Estimates, from a fitted model

Columns: ML-estimated point of fusion [K]; ML-estimated volume per atom [Å³]; ML-estimated formation enthalpy [eV/atom]; ML-estimated Debye temperature [kelvins]
Na4LuI2ClO2 = 1145 23 -2.17 214
ErLu2F9 = 1421 12.7 -4.35 333
Sr3HfN6 = 1536 16.0 -0.92 348
Ni0.93S0.4O0.6 = 1559 11.1 -0.90 426
CuHRhI4 = 572 29 -0.29 133
La3AlZnSe7 = 1508 26 -1.80 234
Pt2MnGe (Pm-3m, #221) = 1328 14.9 -0.49 187
Mn3Fe3Si4C = 1459 11.2 -0.31 547